Estimates, from a fitted model

# ML-estimated transverse acoustic velocity [m/s]; ML-estimated melting point T_m [kelvin]; ML-estimated heat of formation [eV/atom]; ML-estimated Debye temperature θ_D [K]
CsCdGaSe3, 1504 1103 -1.0 156
Ni4Sb8.9Sn3.1, 2310 949 -0.23 235
Sr0.3Ca0.7Co1.92As2, 2638 1385 -0.63 272
Y0.94Sm0.06, 2298 1576 -0.07 228
HoTlPt, 1577 1728 -0.9 182
Sr3ZnSn2, 2291 1276 -0.61 232
Ho3Fe5O12 (Ia-3d), 3452 1904 -2.6 507
LaMoPd (P63/mmc), 1705 1399 -0.34 179